Learned estimates of DFT results for known or invented materials (not simulated directly):

Within ML-r2SCAN+rVV10, Cu3Sn (001) (Pmmn) on SO3 (11-20) (R-3c) is found to have a potential step due to the interface dipole of -1.48 eV. Within ML-r2SCAN + SOC, LaHf2F11 (Ibam) is found to have a r2SCAN gap with SOC of 7.34 eV. Within ML-r²SCAN, Zn2FeB6PdPt2 (Cmcm) is found to have a universal anisotropy index (5G_V/GR + KV/KR − 6) of 0.84. Ba4Sn3O10 (I4/mmm) was studied in ML-r2SCAN shifted to the HSE06 gap, where its c-axis refractive index at 589 nm equals 2.03. ZrNiAs (F-43m) was studied in ML-r²SCAN, where its average sound speed v_avg equals 3.11 km s⁻¹. YIr3Al2 (Imma) was studied in ML-r²SCAN, where its elastic constant C44 equals 92.1 GPa. Within ML-r2SCAN+rVV10, C10H8MnZn14 (P-1) is found to have a cell volume per atom of 11.0 A^3/atom. MgTi2VO6 (R3) (at 300 K) was studied in ML-r2SCAN+U, where its κph equals 12.2 W m⁻¹ K⁻¹. Within ML-r²SCAN, Nb3NiGa2 (Cmmm) is found to have a lowest principal unscreened plasma frequency of 3.30 eV. Y3NiPt2Sn3 (P-62m) was studied in ML-r²SCAN, where its solar absorptivity of the opaque material equals 46.2 %. Ag3NiSn (C2/m) was studied in ML-r²SCAN, where its root-mean-square Fermi velocity equals 6.94 ×10⁵ m/s. Within ML-r²SCAN, a BaSrZr2Nb4O16(100) slab (P41) is found to have a predicted energy gap at the surface of 2.84 eV. Within ML-r2SCAN+U, Mn8V16Fe7PdO48 (P63/mmc) is found to have a predicted minimum direct energy gap of 0.68 eV. Within ML-HSE06 + SOC, an AlP0.375As0.625/Al0.0625Ga0.9375P0.6875Sb0.3125 heterostructure, coherently strained to (001)-oriented GaAs is found to have a predicted Eg(Al0.0625Ga0.9375P0.6875Sb0.3125) of 1.48 eV. Within ML-r²SCAN, Mn12BRu2N6O3 (P-6m2) is found to have a DOS at the Fermi level of 0.366 per eV per atom. SrMg6Ni6 (Immm) was studied in ML-r²SCAN, where its interband contribution to ε2 at 1 eV equals 33.9. Zr3AlZn33Ga2 (Cm) was studied in ML-r²SCAN, where its DOS at the Fermi level equals 0.205 per eV per atom. Within ML-r2SCAN shifted to the HSE06 gap, NaPdZrF7 (Pbca) is found to have a direct absorption coefficient at 589 nm of 0.0 per μm. La24Y7FeO48 (Cm) was studied in ML-PBEsol, where its largest atomic magnetic moment equals 3.40 μ_B. MgCo (Imma) was studied in ML-r²SCAN, where its average interband ε₂ between 800 and 2500 nm equals 26.8. Within ML-r²SCAN, Y7As3 (P63mc) is found to have a DOS at the Fermi level of 0.535 per eV per atom. Within ML-r²SCAN, Ca4AsTe3 (Cmmm) is found to have a magnetic moment per atom of 0.000 μ_B/atom. Cs2SrHgF6 (C2/c) was studied in ML-r2SCAN+U+rVV10, where its elastic constant C44 equals 15.5 GPa. Y21B7Ru2S21O24 (P3) was studied in ML-r²SCAN, where its spacing of the two lowest CBs equals 0.57 eV. Within ML-r2SCAN+rVV10 and r2SCAN, Rb2Na2TeS (P4mm) is found to have an electron Fröhlich coupling constant of 1.73. Within ML-r²SCAN, Ca6Y9Rh9O4 (P-1) is found to have an elastic constant C44 of 36.8 GPa. Within ML-r²SCAN, Hf7Rh (Immm) is found to have a transverse wave speed cT of 2.01 km s⁻¹. GdZrTaO6 (P212121) was studied in ML-r²SCAN, where its energy by which FM order is favored over the best competing order equals -1 meV per magnetic atom. Within ML-r²SCAN, Sr2ThS4 (P4/mmm) (at 300 K) is found to have a cutoff frequency for 50% of the phonon heat transport of 47.2 1/cm. Within ML-r2SCAN+rVV10, HoMg (110) (Pm-3m) on Pt3Ge2 (001) (Pnma) is found to have a Φ(HoMg) − Φ(Pt3Ge2) of -1.21 eV. Within ML-r²SCAN, Sc2Ru2Ge2C (I4/mmm) is found to have a relative change in magnetic moment per unit volumetric strain, (dM/M)/(dV/V) of 2.09. Within ML-r²SCAN, Mg7Tl7Ga2Cu4Rh2 (Cmm2) is found to have an optical reflectivity R at 633 nm of 70.1 %.